{"compound": "GaSr₃(1 1 0) surface", "space_group": "P4/mmm, no. 123", "method": "ML-r2SCAN+rVV10", "surface energy γ [J m-2]": 0.50}
{"compound": "Au₆Ga₃Zn₃Zr₄(0 1 0) surface", "space_group": "C2/m, no. 12", "method": "ML-DFT (r2SCAN)", "surface energy γ [J m-2]": 1.48}
{"compound": "BaBeH₄(0 0 1) surface", "space_group": "Pnma, no. 62", "method": "ML-DFT (r2SCAN)", "surface energy γ [J m-2]": 0.37}
{"compound": "Ni₂P₂Rb(0 1 0) surface", "space_group": "Cmcm, no. 63", "method": "ML-DFT (r2SCAN)", "surface energy γ [J m-2]": 0.33}
{"compound": "Sr2Zn3Si", "space_group": "Fmmm", "system": "(010) surface", "method": "ML-DFT (r2SCAN)", "surface energy γ [J m-2]": 0.90}
{"compound": "Au₅Ni₆(1 1 1) surface", "space_group": "Cm, no. 8", "method": "ML-DFT (r2SCAN)", "surface energy γ [J m-2]": 1.28}
{"compound": "PbMgS2", "space_group": "R-3m", "system": "(0001) surface", "method": "ML-DFT (r2SCAN)", "surface energy γ [J m-2]": 0.34}
{"compound": "Ga₃OZr(1 1 2) surface", "space_group": "P4/mmm, no. 123", "method": "ML-r2SCAN+rVV10", "surface energy γ [J m-2]": 0.80}
{"compound": "As₂HfZn₂Zr(101̄1) surface", "space_group": "P3̄1m, no. 162", "method": "ML-DFT (r2SCAN)", "surface energy γ [J m-2]": 0.75}
{"compound": "Al₅Ge₂Lu₈Sc₅(1 1 0) surface", "space_group": "I4̄, no. 82", "method": "ML-DFT-PBEsol", "surface energy γ [J m-2]": 1.41}
{"compound": "CaHo₂Te₄(3 1 1) surface", "space_group": "Fd3̄m, no. 227", "method": "ML-r2SCAN+rVV10", "surface energy γ [J m-2]": 0.63}
{"compound": "AsEuNaRb₂Se₄(1 1 0) surface", "space_group": "P1̄, no. 2", "method": "ML-r2SCAN+rVV10", "surface energy γ [J m-2]": 0.34}